Machine-learning estimates, not calculations

[ML-estimated r2SCAN+rVV10] rhombohedral perovskite LaCuO3 (01-12)/cubic ZnS (110) interface (remark: this method failed a lab check: work of separation): interface separation energy = 1.2 J/m^2
[ML-estimated r2SCAN+rVV10] P212121 GeF2(101) on Pnnm OsSb2(110): interface separation energy = 0.3 J/m^2
[ML-estimated r2SCAN+rVV10] cubic Ca (100)/orthorhombic Y3Ge5 (001) interface: interface separation energy = 1.9 J/m^2
[ML-estimated r2SCAN+rVV10] rhombohedral Pt3Te4 (0001)/SiO2 (001) (I-42d) interface (remark: this method failed a lab check: work of separation): interface separation energy = 0.6 J/m^2
[ML-estimated r2SCAN+rVV10] cubic Nb3Ge (110)/CaF2-type NiSi2 (110) interface: interface separation energy = 4 J/m^2
[ML-estimated r2SCAN+rVV10] FeB-type ZrGe (010)/tetragonal ZrH2 (101) interface: interface separation energy = 2.3 J/m^2
[ML-estimated r2SCAN+rVV10] hexagonal Sm (0001)/AlB2-type ThNi2 (0001) interface: interface separation energy = 3.3 J/m^2
[ML-estimated r2SCAN+rVV10] rhombohedral Ti2O3 (0001)/cubic CeO2 (111) interface (remark: this method failed a lab check: work of separation): interface separation energy = 2.5 J/m^2
[ML-estimated r2SCAN+rVV10] tetragonal Zr3Si (100)/cubic YMg (110) interface: interface separation energy = 2.5 J/m^2
[ML-estimated r2SCAN+rVV10] tetragonal PtS (110)/rhombohedral KDyS2 (10-11) interface: interface separation energy = 1 J/m^2
[ML-estimated r2SCAN+rVV10] orthorhombic Ru5Si3 (010)/monoclinic Ni3Sn4 (001) interface: interface separation energy = 3 J/m^2
[ML-estimated r2SCAN+rVV10] tetragonal Zr5Te4 (100)/α-Ti2Se (010) interface: interface separation energy = 1.2 J/m^2
[ML-estimated r2SCAN+rVV10] orthorhombic TcP3 (100)/tetragonal K2PdCl4 (111) interface: interface separation energy = 0.4 J/m^2
[ML-estimated r2SCAN+rVV10] Bi (0001) coating on RhSi (110) (remark: this method has passed no lab check, and failed one on pairs that react): work of interfacial separation per unit area = 0.9 J/m^2
[ML-estimated r2SCAN+rVV10] tetragonal Ni2B (110)/cubic RuAl (100) interface: interface separation energy = 5.1 J/m^2
[ML-estimated r2SCAN+rVV10] Fd-3m LiZn(111) on I4/mmm Ba4As2O(001) (remark: this method failed a lab check: work of separation): interface separation energy = 0.9 J/m^2
[ML-estimated r2SCAN+rVV10] C2/m TaAs2(10-1) on Pmmn Cu3Al(100): interface separation energy = 1.8 J/m^2
[ML-estimated r2SCAN+rVV10] hexagonal ZrB2 (0001)/tetragonal CuInSe2 (110) interface (remark: this method failed a lab check: work of separation): interface separation energy = 2.7 J/m^2
[ML-estimated r2SCAN+rVV10] tetragonal Co2B (101)/orthorhombic Ru2Si (001) interface: interface separation energy = 4.1 J/m^2
[ML-estimated r2SCAN+rVV10] tetragonal PrOCl (001)/orthorhombic Sb2Se3 (101) interface: interface separation energy = 0.2 J/m^2
[ML-estimated r2SCAN+rVV10] cubic Bi2Sn2O7 (110)/pyrochlore-type La2Zr2O7 (110) interface: interface separation energy = 1.8 J/m^2
[ML-estimated r2SCAN+rVV10] cubic Cu3NbSe4 (100)/cubic HgF2 (110) interface: interface separation energy = 0.7 J/m^2
[ML-estimated r2SCAN+rVV10] Ce (111) coating on WO3 (001) (remark: this method failed a lab check: a work of adhesion's change between two substrates): work of interfacial separation per unit area = 3.1 J/m^2
[ML-estimated r2SCAN+rVV10] Pm-3m LaPd3(110) on Pm-3m MgAu(110): interface separation energy = 2.7 J/m^2
[ML-estimated r2SCAN+rVV10] trigonal AlPO4 (10-10)/tetragonal ZnF2 (101) interface: interface separation energy = 1.1 J/m^2
[ML-estimated r2SCAN+rVV10] Fm-3m Ir(100) on Pnma SrSnO3(010) (remark: this method failed a lab check: work of separation): interface separation energy = 2.3 J/m^2
[ML-estimated r2SCAN+rVV10] tetragonal Ta2B (101)/tetragonal WB (001) interface: interface separation energy = 4.9 J/m^2
[ML-estimated r2SCAN+rVV10] CsCl-type TiRe (111)/cubic MgPd (110) interface: interface separation energy = 3.1 J/m^2
[ML-estimated r2SCAN+rVV10] cubic LaPt2 (110)/orthorhombic PtSi (101) interface: interface separation energy = 3.1 J/m^2
[ML-estimated r2SCAN+rVV10] body-centered cubic Ta (111)/cubic LaPt2 (100) interface: interface separation energy = 3.8 J/m^2
[ML-estimated r2SCAN+rVV10] Fe2P-type Pd2Si (0001)/calcium ferrite-type SrIn2O4 (100) interface (remark: this method failed a lab check: work of separation): interface separation energy = 2.4 J/m^2
[ML-estimated r2SCAN+rVV10] cubic LaRh2 (100)/cementite-type Cr3C (011) interface: interface separation energy = 3.9 J/m^2